Hf3Si2/ZnO(000-1) by ML-r2SCAN with HSE06 band edges (remark: this method failed a lab check) → electron injection barrier 0.12 eV
FeC3O3S in P-1 by ML-r2SCAN+rVV10 → mh* 16.1 m_e
crystalline MoTi on amorphous ZrO2 with 2 O/nm² between them by ML-r²SCAN (remark: a learned potential made the glass) → ideal work of separation with unrelaxed surfaces 3.95 J m⁻²
In0.3125Ga0.6875As/In0.25Ga0.75As0.6875Sb0.3125 on In0.8125Al0.1875P(001) by ML-HSE06 + SOC (remark: this method failed a lab check) → CBO (In0.25Ga0.75As0.6875Sb0.3125 relative to In0.3125Ga0.6875As) 0.18 eV
non-crystalline Ta-Ti-Zr-Hf-O (cation ratio Ta:Ti:Zr:Hf = 54:19:17:10) by ML-r2SCAN with HSE06's shift (remark: a learned potential made the glass; this method failed a lab check) → estimated optical band gap (Tauc) 4.45 eV
(0001) S1 Sr1 surface in P63/mmc by ML-r²SCAN → ionization energy 4.91 eV
Na1 P1 S2 Sc2 in P-3m1 by ML-r²SCAN → static dielectric constant ε0 20.8
MnBi2Te4 bilayer by ML-r2SCAN+rVV10 (remark: this method failed a lab check) → work of separation 0.301 J m⁻²
(001) Ba1 Cu4 O5 surface in I4/mmm by ML-r²SCAN → E_vac − EF 1.86 eV
(112) Fe1 Ga1 Zn2 surface in I4/mmm by ML-r²SCAN → E_vac − EF 4.52 eV
Ni2 O8 Ti3 in Cmm2 by ML-HSE → static dielectric constant ε0 31.8
Ge3 O44 Ta14 Zn6 in Cc, oxygen vacancy defect by ML-HSE (remark: further charges may be stable) → (+1/0) charge transition level above the VBM 2.60 eV
Mg3 Sc1 Zr3 in P63/m by ML-r²SCAN → intraband plasma frequency 2.05 eV
(010) Ge1 Zn1 surface in C2/m by ML-r²SCAN → E_vac − EF 4.66 eV
(111) Mg2 Pd2 Rh5 V1 surface in P1 by ML-RPBE → CO adsorption energy (RPBE) -1.93 eV
C10H9ClO3 in P-1, at T = 300 K by ML-r²SCAN → phonon thermal conductivity of the isotopically pure crystal 1.53 W/m-K
OsRh electrode on amorphous HfO2 by ML-r²SCAN (remark: a learned potential made the glass; this method failed a lab check) → effective gate work function φm,eff 4.57 eV
(110) In2 O5 Sn1 surface in Pnnm by ML-r²SCAN → Ead of S using r²SCAN 0.70 eV
ordered ZnSe0.8S0.2 in R3m, copper substitutional on zinc, Δμ at the growth limit of lowest defect ΔHf by ML-r2SCAN with HSE06 band edges (remark: further charges may be stable) → defect formation energy with EF halfway between the VBM and CBM 0.08 eV
Ba1 C4 O12 Zn3 in R32 by ML-r2SCANh → electronic part of the relative permittivity (εel) 2.92
(114) Al3 Li1 Pt4 surface in I4/mmm by ML-r2SCAN+rVV10 → E_vac − EF 4.80 eV
amorphous P52Si48 oxide by ML-r2SCAN+rVV10 (remark: a learned potential made the glass) → energy of formation -2.56 eV/atom
B2 Cr3 O12 in R-3 by ML-r²SCAN → incompressibility 20.3 GPa
F5 La1 Mn1 in C2/c by ML-r2SCAN+U → electron effective mass m* 11.4 m_e
F6 Zn1 Zr1 in P2/c by ML-r2SCAN+rVV10 → incompressibility 58 GPa
Br16 Ge4 Mg3 Mn1 in I41/amd by ML-r2SCAN+U+rVV10 → mh* 2.06 m_e
Br1 Mn1 Y1 in C2/m by ML-r2SCAN+D4 → shear modulus G 17.5 GPa
non-crystalline germanium-arsenic-selenium (17 at.% Ge, 72 at.% As and 11 at.% Se) by ML-r2SCAN+D3 (remark: a learned potential made the glass) → ΔEf 0.03 eV/atom
Ga3LaW4 in Pm-3m by ML-r²SCAN → shear modulus G 58 GPa
Ga0.8125Al0.1875As/In0.4375Ga0.5625As0.4375P0.5625 (substrate: GaAs0.25P0.75(001)) by ML-HSE06 + SOC (remark: this method failed a lab check) → CBO (In0.4375Ga0.5625As0.4375P0.5625 relative to Al0.1875Ga0.8125As) -0.20 eV
K5YbTl2OF8 in P213 by ML-r²SCAN → estimated band gap 0.90 eV
Ca5 Mg7 O12 in P21 by ML-r²SCAN → high-frequency dielectric constant ε∞ (r2SCAN) 3.24